Rough figures, taken from calculations and perturbed at random

[approximate HSE] 4H-silicon carbide, complex of As replacing Si and a Si antisite on the C site (remark: As_Si–Si_C can rearrange into a lower defect): association energy (positive if bound) for Fermi energy at the conduction band edge = 0.7 eV
[approximate HSE] zinc-blende GaAs (F-43m), Ga on As's site next to Se on As's site: association energy (positive if bound) for neutral defects = 0.88 eV
[approximate HSE] beta-Ga2O3 (C2/m), Zr on Ga's site next to a vacancy of Ga (remark: Zr_Ga–v_Ga can rearrange into a lower defect; v_Ga can rearrange into a lower defect): association energy (positive if bound) for neutral defects = 3.37 eV
[approximate HSE] alpha-alumina, complex of Ca replacing Al and a missing Al atom (remark: Ca_Al–v_Al can rearrange into a lower defect; v_Al can rearrange into a lower defect): association energy (positive if bound) for Ca_{Al}[−] + v_{Al}[−] -> (Ca_{Al}-v_{Al})[2−] = 0.68 eV
[approximate HSE] HfO2 (hafnium oxide) (Pca21), complex of La replacing Hf and a missing O atom: association energy (positive if bound) for La_{Hf}[−] + v_{O}[2−] -> (La_{Hf}-v_{O})[3−] = 0.6 eV
[approximate HSE] wurtzite gallium nitride, complex of Cd replacing Ga and H at an interstitial site: association energy (positive if bound) for Cd_{Ga}[−] + H_{i}[+] -> (Cd_{Ga}-H_{i})[0] = 0.82 eV